Estimates from a network trained on simulations for materials that may not exist (not simulated directly):

[ML-r²SCAN+rVV10 with HSE06 band edges] R-3m SrNiF6(11-20) on Imma MgB7(011): valence offset (film less substrate) = -2.73 eV
[ML-r²SCAN+rVV10 with HSE06 band edges] PbO(100) [Pbcm]/CsPbBr₃(010) [Pnma]: valence offset (film less substrate) = 0.03 eV
[ML-r²SCAN+rVV10 with HSE06 band edges] CaPtF₆(011̄2) [R3̄]/RuSi(110) [P2₁3]: valence offset (film less substrate) = -3.31 eV
[ML-r²SCAN+rVV10 with HSE06 band edges] BaCu₂O₂(001) [I4₁/amd]/MoTe₂(0001) [P6₃/mmc]: valence offset (film less substrate) = 0.16 eV
[ML-r²SCAN+rVV10 with HSE06 band edges] Pnma BeAl2O4(010) on C2/m MgCdS2(100): valence offset (film less substrate) = -2.73 eV
[ML-r²SCAN+rVV10 with HSE06 band edges] BeF₂(101̄1) [P3₁21]/FeAs₂(101) [Pnnm]: valence offset (film less substrate) = -6.33 eV
[ML-r²SCAN+rVV10 with HSE06 band edges] BaTiO₃(100) [P4mm]/CdAs₂(100) [I4₁22]: valence offset (film less substrate) = -2.64 eV
[ML-r²SCAN+rVV10 with HSE06 band edges] ScAlO₃(001) [Pnma]/SrZrO₃(110) [Pm3̄m]: valence offset (film less substrate) = 0.04 eV